# A fitted model's guesses for known or invented materials

When a film of Ir3Ag on a-ZrO2 is calculated with ML-r2SCAN meta-GGA (remark: a learned potential made the glass; this method failed a lab check), the effective work function is 4.41 eV.
When the (10-10) surface plane of Rb6PbSe4 (No. 186) is calculated with ML-r2SCAN+rVV10, the surface energy is 0.28 J/m2.
We ran ML-r2SCAN+rVV10 on NiAl(110) on SrVO3(110) (cubic perovskite structure) (remark: this method failed a lab check) and found that its work of separation is 1.22 J/m².
We ran ML-r2SCAN meta-GGA on a film of Sn3Ni on a-ZrO2 (remark: a learned potential made the glass) and found that its unrelaxed work of separation is 0.37 J/m².